Machine-learning estimates, not calculations

We ran ML-r2SCAN+rVV10 on a film of orthorhombic Mo2C(101) on orthorhombic Cu2GeTe3(101) and found that its work of separation is 2.88 J/m2.

We ran ML-r2SCAN+rVV10 on a film of cubic Sr3SnO(100) on cubic HoTl(110) and found that its work of separation is 1.41 J/m2.

When I41md TaP(103) on Fddd RuAl2(001) is calculated with ML-r2SCAN+rVV10 (remark: this method failed a lab check: work of separation), the work of separation is 2.8 J/m2.

We ran ML-r2SCAN+rVV10 on the Ba(110)/WO3(001) interface (remark: this method failed a lab check: a work of adhesion's change between two substrates) and found that its work of separation is 2.57 J/m2.

When Fm-3m ZrB12(100) on P4/mbm Hf3Ge2(100) is calculated with ML-r2SCAN+rVV10, the work of separation is 4.48 J/m2.

We ran ML-r2SCAN+rVV10 on a film of orthorhombic LaRh(010) on chalcopyrite CuBS2(110) (remark: this method failed a lab check: work of separation) and found that its work of separation is 1.12 J/m2.

We ran ML-r2SCAN+rVV10 on the CuPd(110)/B-terminated VB2(0001) interface (remark: this method has passed no lab check, and failed one on pairs that react) and found that its work of separation is 3.78 J/m2.

We ran ML-r2SCAN+rVV10 on a film of orthorhombic IrGe(011) on hexagonal Nb2AlC(0001) and found that its work of separation is 4.39 J/m2.

When a film of α-GaGeTe(0001) on cubic Rb2Te(111) is calculated with ML-r2SCAN+rVV10, the work of separation is 0.16 J/m2.

When Pm-3m LaMg(110) on Pnma FeB(001) is calculated with ML-r2SCAN+rVV10, the work of separation is 2.69 J/m2.

We ran ML-r2SCAN+rVV10 on P4/mmm FePt(001) on Cmcm LaRh(001) and found that its work of separation is 3.3 J/m2.

We ran ML-r2SCAN+rVV10 on Pnma SrZrO3(101) on Fd-3m ZnAl2O4(100) and found that its work of separation is 2.38 J/m2.